## Fe3Al7N10 (space group R3m), (10-14) surface
ML-r²SCAN results
surface energy: 2.3 J/m²